Neural-network predictions for possibly hypothetical materials.

crystal & space group & functional & daylight transmission at 10 nm thickness [%] \\
\hline
intermetallic Hf5Mo3 & P4/mmm & ML-r²SCAN & 28 \\
Sm2TiAl & Imm2 & ML-r²SCAN & 20 \\
LiAl2Sn & Fm-3m & ML-r²SCAN & 10 \\
intermetallic Ca5ScSn4 & P4/mmm & ML-r²SCAN & 41 \\
SiIrSe4 & C2/m & ML-r²SCAN+rVV10 & 52 \\
intermetallic Y3Ni5Ir3Rh & P31m & ML-r²SCAN & 19 \\
intermetallic LaAlZn10 & P-6m2 & ML-r²SCAN & 11 \\
Ti2SeCu2AuAl2 & P-4m2 & ML-r²SCAN & 32 \\
intermetallic YPd3Cu2 & P6/mmm & ML-r²SCAN & 23 \\
intermetallic La2PtSn8 & P4/mmm & ML-r²SCAN & 18 \\
intermetallic Ca2NiAg & Pmma & ML-r²SCAN & 38 \\
intermetallic Ag3AuPb3 & Cmmm & ML-r²SCAN & 22 \\